amorphous Zr94Ta6 oxide was studied in ML-r2SCAN meta-GGA (remark: a learned potential made the glass), where its static dielectric constant equals 24.2.
amorphous In77Zn15Sr8 oxide was studied in ML-r2SCAN meta-GGA (remark: a learned potential made the glass), where its static dielectric constant equals 15.3.
amorphous La54Nb34Ti12 oxide was studied in ML-r2SCAN meta-GGA (remark: a learned potential made the glass), where its static dielectric constant equals 23.3.
Within ML-r2SCAN meta-GGA, amorphous Hf56Y30Al14 oxynitride with 47% N (remark: a learned potential made the glass) is found to have a static dielectric constant of 21.1.
amorphous As35P14Se51 was studied in ML-r2SCAN meta-GGA (remark: a learned potential made the glass), where its static dielectric constant equals 11.9.
Within ML-r2SCAN meta-GGA, amorphous Si10Sb22Se68 (remark: a learned potential made the glass) is found to have a static dielectric constant of 15.4.
amorphous Ti81Si14Ge5 oxide was studied in ML-r2SCAN meta-GGA (remark: a learned potential made the glass), where its static dielectric constant equals 21.6.
Within ML-r2SCAN meta-GGA, amorphous In45Ge44Ga11 oxide (remark: a learned potential made the glass) is found to have a static dielectric constant of 12.0.
Te₀.₅₅W₀.₂₄La₀.₂₁O₂.₁₄ glass was studied in ML-r2SCAN meta-GGA (remark: a learned potential made the glass), where its static dielectric constant equals 18.0.
Within ML-r2SCAN meta-GGA, amorphous Al75Zn12B9Ga4 oxide (remark: a learned potential made the glass) is found to have a static dielectric constant of 8.6.
hafnium yttrium oxynitride glass (Y/(Hf+Y) = 0.2, N/(N+O) = 0.2) was studied in ML-r2SCAN meta-GGA (remark: a learned potential made the glass), where its static dielectric constant equals 21.3.
Within ML-r2SCAN meta-GGA, Ga₀.₂₁C₀.₁₃N₀.₂₃H₀.₄₃ glass (density 2.166 g/cm³) (remark: a learned potential made the glass) is found to have a static dielectric constant of 7.8.
Within ML-r2SCAN meta-GGA, Ge₀.₁₅As₀.₂₂S₀.₆₃ glass (remark: a learned potential made the glass) is found to have a static dielectric constant of 7.14.
As₀.₂₇Sb₀.₃₇S₀.₃₆ glass was studied in ML-r2SCAN meta-GGA (remark: a learned potential made the glass), where its static dielectric constant equals 22.4.
amorphous Ba81Pb19 oxide was studied in ML-r2SCAN meta-GGA (remark: a learned potential made the glass), where its static dielectric constant equals 17.0.
P₀.₂₂Te₀.₅S₀.₂₈ glass was studied in ML-r2SCAN meta-GGA (remark: a learned potential made the glass), where its static dielectric constant equals 21.8.